Task: estimate the ML-r2SCAN meta-GGA result for hexagonal Sn2InGa2 (P63/mmc).
Answer: ρλ 12.3 ×10⁻¹⁶ Ω m²

Task: estimate the ML-r2SCAN meta-GGA result for MnFe5Hf6 (Cmmm).
Answer: ρλ 20.6 ×10⁻¹⁶ Ω m²

Task: estimate the ML-r2SCAN meta-GGA result for tetragonal YNiZnSi2 (I-4m2).
Answer: ρλ 19.0 ×10⁻¹⁶ Ω m²

Q: What does ML-r2SCAN+U give for monoclinic Ag2NiRhO4 (P2/m)?
A: The ρλ is 31.9 ×10⁻¹⁶ Ω m².

Task: estimate the ML-r2SCAN meta-GGA result for tetragonal Sr3Au5 (I4/mcm).
Answer: ρλ 27.2 ×10⁻¹⁶ Ω m²

Q: What does ML-r2SCAN meta-GGA give for orthorhombic Sr3Al2Zn6In3Bi3C (Amm2)?
A: The ρλ is 36.1 ×10⁻¹⁶ Ω m².

Task: estimate the ML-r2SCAN meta-GGA result for Gd6Ta6MoOs2Pt (P42/m).
Answer: ρλ 21.6 ×10⁻¹⁶ Ω m²

Q: What does ML-r2SCAN meta-GGA give for MgNi2Zn2 (I4/mmm)?
A: The ρλ is 11.2 ×10⁻¹⁶ Ω m².

Q: What does ML-r2SCAN meta-GGA give for Ni2Pt8Ga (C2/m)?
A: The ρλ is 14.0 ×10⁻¹⁶ Ω m².

Q: What does ML-r2SCAN meta-GGA give for monoclinic La10Sm10Cu6Rh9 (C2/m)?
A: The ρλ is 32.3 ×10⁻¹⁶ Ω m².

Task: estimate the ML-r2SCAN meta-GGA result for orthorhombic SrAg2Al (Pnma).
Answer: ρλ 31.0 ×10⁻¹⁶ Ω m²

Task: estimate the ML-r2SCAN meta-GGA result for orthorhombic La2MgCo23Sn14 (Amm2).
Answer: ρλ 37.2 ×10⁻¹⁶ Ω m²

Task: estimate the ML-r2SCAN meta-GGA result for orthorhombic Ho3Ga5 (Cmcm).
Answer: ρλ 24.0 ×10⁻¹⁶ Ω m²

Q: What does ML-r2SCAN meta-GGA give for cubic HfGaMg2 (Fm-3m)?
A: The ρλ is 13.4 ×10⁻¹⁶ Ω m².

Q: What does ML-r2SCAN meta-GGA give for hexagonal NdNiAl (P-62m)?
A: The ρλ is 16.6 ×10⁻¹⁶ Ω m².

Task: estimate the ML-r2SCAN meta-GGA result for orthorhombic La4RuPt3 (Pmm2).
Answer: ρλ 16.7 ×10⁻¹⁶ Ω m²

Q: What does ML-r2SCAN meta-GGA give for ScCoSe3 (C2/m)?
A: The ρλ is 141 ×10⁻¹⁶ Ω m².

Q: What does ML-r2SCAN meta-GGA give for orthorhombic SrAuGa2Pd (Imm2)?
A: The ρλ is 14.4 ×10⁻¹⁶ Ω m².

Task: estimate the ML-r2SCAN meta-GGA result for orthorhombic Zn12Cu6Te (Aem2).
Answer: ρλ 16.9 ×10⁻¹⁶ Ω m²

Task: estimate the ML-r2SCAN+rVV10 result for triclinic Ba10Co6GeRu (P1).
Answer: ρλ 94 ×10⁻¹⁶ Ω m²

Q: What does ML-r2SCAN meta-GGA give for tetragonal Ag4Ru (I4/m)?
A: The ρλ is 15.9 ×10⁻¹⁶ Ω m².

Task: estimate the ML-r2SCAN meta-GGA result for monoclinic Ga4NBiGe2 (P2/m).
Answer: ρλ 25.1 ×10⁻¹⁶ Ω m²

Q: What does ML-r2SCAN meta-GGA give for tetragonal BaFe2Si2 (I4/mmm)?
A: The ρλ is 50.2 ×10⁻¹⁶ Ω m².

Q: What does ML-r2SCAN meta-GGA give for Ti5Ru4Au (P4/mmm)?
A: The ρλ is 16.0 ×10⁻¹⁶ Ω m².